Estimated by a model fitted to DFT

When the (F_O–Li_Hf) defect complex in polar orthorhombic HfO2 (No. 29) is calculated with ML-HSE06 (remark: shallow levels aren't counted), the charge-state transition level (1+/0) under the CBM is 5.12 eV.